Machine-learning estimates, not calculations

[ML-HSE06 hybrid DFT] beta-Si3N4 (P63/m), Ge on Si's site next to Sb on Si's site (remark: shallow levels aren't counted): (−/3−) transition level above the valence band = 4.98 eV
[ML-predicted HSE06 hybrid DFT] B1 magnesium monoxide, Ga_Mg-Se_O complex (remark: shallow levels aren't counted): (2+/+) double donor level above the valence band = 0.47 eV
[surrogate HSE06 hybrid DFT] diamond cubic elemental silicon (Fd3̄m), substitutional calcium next to a vanadium interstitial defect: Eb for Ca_Si× + vanadiumᵢ•• → (Ca_Si–vanadiumᵢ)•• (energy released on pairing) = 1.34 eV
[estimated HSE06 hybrid DFT] HfZrO4 (Pc), La on Hf's site next to interstitial N, an ordered alloy (remark: shallow levels aren't counted): (+/0) donor level below the conduction band = 3.55 eV
[surrogate HSE06 hybrid DFT] wurtzite zinc monoxide (P6₃mc), C_O-N_O complex: Eb for neutral pair from neutral constituents (energy released on pairing) = 1.03 eV
[estimated HSE06 hybrid DFT] 4H-silicon carbide, complex formed by an interstitial H atom and substitutional Mn on the C site: Eb for neutral pair from neutral constituents (energy released on pairing) = 2.15 eV
[surrogate HSE06 hybrid DFT] orthorhombic disilicon dinitride oxide (Cmc2₁), Mg_Si-Feᵢ complex (remark: shallow levels aren't counted): (−/2−) double acceptor level above the valence band = 5.27 eV
[ML-HSE06 hybrid DFT] anatase titanium(IV) oxide (I4₁/amd), Cuᵢ-Niᵢ complex: Eb for neutral pair from neutral constituents (energy released on pairing) = 0.24 eV
[estimated HSE06 hybrid DFT] C-type yttrium sesquioxide, Cd_Y-Zn_Y complex (remark: shallow levels aren't counted): (+/0) donor level below the conduction band = 4.84 eV
[estimated HSE06 hybrid DFT] c-boron nitride, As_N-Kᵢ complex: Eb for neutral pair from neutral constituents (energy released on pairing) = 0.05 eV
[ML-HSE06 hybrid DFT] zincblende indium monophosphide (F4̄3m), Ca_In-Oᵢ complex: Eb for Fermi level in the middle of the gap (energy released on pairing) = 0.28 eV
[ML-HSE06 hybrid DFT] beta-Ga2O3 (C2/m), Si on Ga's site next to interstitial N: Eb for Si_Ga• + Nᵢ× → (Si_Ga–Nᵢ)• (energy released on pairing) = 0.08 eV
[ML-estimated r2SCAN meta-GGA] GaP (F-43m), Sb migration by the interstitial mechanism, zinc-blende, charge +2: migration barrier = 1.35 eV
[ML-estimated HSE06 hybrid DFT] monoclinic indium gallium zinc oxide (P2/m), Be_Ga-v_Zn complex, ordered mixed crystal: Eb for neutral pair from neutral constituents (energy released on pairing) = 1.14 eV
[ML-estimated HSE06 hybrid DFT] orthorhombic hafnium(IV) oxide (Pca2₁), W_Hf-v_Hf complex: Eb for W_Hf•• + v_Hf′ → (W_Hf–v_Hf)• (energy released on pairing) = 0.82 eV
[estimated HSE06 hybrid DFT] zincblende zinc telluride, interstitial arsenic (Asᵢ) diffusion, +3 charge state: migration barrier = 1.12 eV
[surrogate r2SCAN meta-GGA] bixbyite scandium sesquioxide, interstitial iron (Feᵢ) diffusion, +3 charge state: migration barrier = 1.46 eV
[ML-estimated r2SCAN meta-GGA] diamond-cubic germanium, interstitial gold (Auᵢ) diffusion, +1 charge state: migration barrier = 0.2 eV
[ML-HSE06 hybrid DFT] bixbyite diindium trioxide, Mo_In-Mo_In complex (remark: shallow levels aren't counted): (5+/4+) transition level above the valence band = 0.84 eV
[estimated HSE06 hybrid DFT] wurtzite AlN (P63mc), Mg on Al's site next to Mn on Al's site (remark: shallow levels aren't counted): (+/0) donor level above the valence band = 1.14 eV
[ML-HSE06 hybrid DFT] monoclinic zirconium(IV) oxide, C_Zr-Hf_Zr complex (remark: shallow levels aren't counted): (2−/4−) transition level above the valence band = 4.77 eV
[estimated HSE06 hybrid DFT] zincblende cadmium(II) telluride (F4̄3m), Al_Cd-Niᵢ complex: Eb for Al_Cd• + Niᵢ× → (Al_Cd–Niᵢ)• (energy released on pairing) = 0.11 eV
[ML-predicted HSE06 hybrid DFT] wurtzite GaN (P63mc), B on Ga's site next to Nb on Ga's site: Eb for B_Ga× + Nb_Ga•• → (B_Ga–Nb_Ga)•• (energy released on pairing) = 0.26 eV
[estimated HSE06 hybrid DFT] quartz (silicon(IV) oxide) (P3₂21), C_Si-Lu_Si complex: Eb for C_Si× + Lu_Si′ → (C_Si–Lu_Si)′ (energy released on pairing) = 1.01 eV